Estimates from a network trained on simulations (not calculations)

crystal, method, remark, unrelaxed work of separation [J/m²]
"Ta3Ti/HfO2 gate stack, with 4.5 interfacial O atoms per nm²", ML-r2SCAN, a learned potential made the glass, 3.43
Ti3La on amorphous HfO2, ML-r2SCAN, a learned potential made the glass, 3.23
crystalline BaAl/Al2O3 gate stack, ML-r2SCAN, a learned potential made the glass, 2.07
Al3Co/HfSiO4 gate stack, ML-r2SCAN, a learned potential made the glass, 1.00
crystalline ZrTaN2/ZrO2 gate stack, ML-r2SCAN, a learned potential made the glass, 1.35
crystalline Os3Zr/Al2O3 gate stack, ML-r2SCAN, a learned potential made the glass, 3.07
Nb3Sb/Al2O3 gate stack, ML-r2SCAN, a learned potential made the glass, 0.82
crystalline Ru3Ir/Al2O3 gate stack, ML-r2SCAN, a learned potential made the glass, 1.34
crystalline Ru3Ir/ZrO2 gate stack, ML-r2SCAN, a learned potential made the glass, 1.62
CrSn/ZrO2 gate stack, ML-r2SCAN, a learned potential made the glass, 0.73
"crystalline SbRh/ZrO2 gate stack, with 7 interfacial O atoms per nm²", ML-r2SCAN, a learned potential made the glass, 2.27
"Sc3Bi/Al2O3 gate stack, with 7 interfacial O atoms per nm²", ML-r2SCAN, a learned potential made the glass, 2.80
"crystalline YZrN2/HfO2 gate stack, with 4.5 interfacial O atoms per nm²", ML-r2SCAN, a learned potential made the glass, 4.68
Co3Hf/SiO2 gate stack, ML-r2SCAN, a learned potential made the glass, 1.82
crystalline V3Hf on amorphous Al2O3, ML-r2SCAN, a learned potential made the glass, 3.93
IrMo on amorphous ZrO2, ML-r2SCAN, a learned potential made the glass, 2.97
Ni3Fe/HfO2 gate stack, ML-r2SCAN, a learned potential made the glass, 1.99
BeAl on amorphous HfO2 with 2 O/nm² between them, ML-r2SCAN, a learned potential made the glass, 3.12
AuPd on amorphous HfSiO4, ML-r2SCAN, a learned potential made the glass, 0.46
largely disordered PbNi/Al2O3 gate stack, ML-r2SCAN, a learned potential made the glass, 0.33
crystalline RuTiC2/Al2O3 gate stack, ML-r2SCAN, a learned potential made the glass, 1.09
HfTa/HfSiO4 gate stack, ML-r2SCAN, a learned potential made the glass, 2.81
"CdMo/HfO2 gate stack, with 7 interfacial O atoms per nm²", ML-r2SCAN, a learned potential made the glass, 2.58
crystalline Os3HfC4 on amorphous HfO2, ML-r2SCAN, a learned potential made the glass, 2.04